Surrogate-model predictions

Formula  Symmetry  Case  Method  Remark  Result
4H-silicon carbide  -  Ga substitutional on Si neighboring a vanadium substitutional on Si  ML-estimated hybrid DFT (HSE06)  -  binding energy (positive if they attract) (between neutral defects) 1.47 eV
α-alumina  R-3c  Si–Sn defect pair (Si_{Al}–Sn_{Al})  surrogate hybrid DFT (HSE06)  shallow levels aren't counted  transition level below conduction band (0/-2) 1.22 eV
alpha-quartz germanium dioxide  P3_121  Sr–vacancy defect pair (Sr_{Ge}–V_{Ge})  estimated hybrid DFT (HSE06)  shallow levels aren't counted  transition level above valence band (0/-1) 2.78 eV
monoclinic zirconia  -  Mg–Y defect pair (Mg_{Zr}–Y_{Zr})  ML-estimated hybrid DFT (HSE06)  -  binding energy (positive if they attract) (Mg_Zr(-2) + Y_Zr(-1) → Mg_Zr–Y_Zr(-3)) -0.25 eV
tetragonal rutile tin dioxide  -  F–Te defect pair (F_{O}–Te_{O})  ML-estimated hybrid DFT (HSE06)  shallow levels aren't counted  transition level above valence band (+7/+5) 0.23 eV
A-lanthanum oxide  -  C–Si defect pair (C_{La}–Si_{La})  estimated hybrid DFT (HSE06)  -  binding energy (positive if they attract) (Fermi level at the conduction band's bottom) 0.88 eV
wurtzite beryllium oxide  P6_3mc  C–Li defect pair (C_{Be}–Li_{Be})  ML-predicted hybrid DFT (HSE06)  -  binding energy (positive if they attract) (between neutral defects) 4.83 eV
alpha-quartz SiO2  P3221  Cd on Si's site next to interstitial K  surrogate hybrid DFT (HSE06)  -  binding energy (positive if they attract) (between neutral defects) 7.45 eV
diamond-cubic germanium  -  P–Li defect pair (P_{Ge}–Li_{i})  estimated hybrid DFT (HSE06)  shallow levels aren't counted  transition level above valence band (+2/0) 0.55 eV
cubic cadmium telluride  -  B–Cl defect pair (B_{Cd}–Cl_{Te})  surrogate hybrid DFT (HSE06)  -  binding energy (positive if they attract) (B_Cd(+1) + Cl_Te(+1) → B_Cd–Cl_Te(+2)) -0.33 eV
hexagonal boron nitride  -  Mg–Fe defect pair (Mg_{B}–Fe_{i})  surrogate hybrid DFT (HSE06)  -  binding energy (positive if they attract) (Mg_B(-1) + Fe_i(0) → Mg_B–Fe_i(-1)) 1.13 eV
monoclinic HfO2  P21/c  Be on Hf's site next to interstitial F  estimated hybrid DFT (HSE06)  shallow levels aren't counted  transition level below conduction band (-1/-3) 3.34 eV
β-silicon nitride  P6_3/m  Al–Nb defect pair (Al_{Si}–Nb_{Si})  estimated hybrid DFT (HSE06)  shallow levels aren't counted  transition level above valence band (+1/0) 0.03 eV
ceria (CeO2)  Fm-3m  Cd on Ce's site next to interstitial Ni  ML-hybrid DFT (HSE06)  -  binding energy (positive if they attract) (Cd_Ce(-1) + Ni_i(+2) → Cd_Ce–Ni_i(+1)) 1.67 eV
indium phosphide (InP)  F-43m  migration of the Ni interstitial, zinc-blende, q=0  ML-predicted DFT (r2SCAN)  -  migration barrier 0.74 eV
wurtzite GaN  P63mc  Se on N's site next to interstitial N  estimated hybrid DFT (HSE06)  -  binding energy (positive if they attract) (Se_N(+1) + N_i(+3) → Se_N–N_i(+4)) -2.01 eV